Estimated by a model fitted to DFT

ML-estimated HSE06 predicts that a Mn atom occupying a Ce site paired with N replacing an O atom in fluorite CeO2 (remark: shallow levels aren't counted) has a ε(+3/+2) referenced to the valence band edge of 1.51 eV.